Machine-learning estimates, not calculations

Calculations on a film of I4/mcm Hf2Si (101) on R-3m CuCrO2 (1-102) with ML-r²SCAN+rVV10 (remark: this method failed a lab check: work of separation) yield a work of separation of 2.24 J/m2. Calculations on a film of R-3 BiI3 (0001) on F-43m BeSe (111)A with ML-r²SCAN+rVV10 yield a work of separation of 0.33 J/m2. With ML-r²SCAN+rVV10, we obtain for Fm-3m TbAs(100) on I-42m Cu2CdSnTe4(001) (remark: this method failed a lab check: work of separation) a work of separation of 0.67 J/m2. With ML-r²SCAN+rVV10, we obtain for a film of P3221 SiO2 (10-10) on Pna21 CdP2 (010) a work of separation of 1.51 J/m2. With ML-r²SCAN+rVV10, we obtain for a film of I4/mmm ZrH2 (101) on P63/mmc Ti (0001) a work of separation of 3.26 J/m2. With ML-r²SCAN+rVV10, we obtain for a film of Fm-3m Al (100) on P43212 Cu2S (101) (remark: this method failed a lab check: work of separation) a work of separation of 1.66 J/m2. With ML-r²SCAN+rVV10, we obtain for a film of R-3c AlF3 (01-12) on Pnma Ca2Si (001) a work of separation of 0.81 J/m2. Calculations on a film of Pm-3m PrB6 (111) on Pm-3n V3Sb (111) with ML-r²SCAN+rVV10 yield a work of separation of 2.95 J/m2.